Machine-learning estimates, not calculations

According to ML-estimated DFT-HSE06, Ta substituting for Hf complexed with W substituting for Hf in monoclinic hafnium oxide has a binding energy (positive if they attract) (Ta_Hf(+1) + W_Hf(+2) → Ta_Hf–W_Hf(+3)) of -0.27 eV.